Output of a DFT surrogate (not first-principles results).

Task: estimate the ML-r2SCAN with HSE06 band edges result for vanadium on the Zn site in zinc germanium diarsenide (I-42d) (remark: further charges may be stable).
Answer: charge-state transition level (+1/0) referenced to the VBM 0.60 eV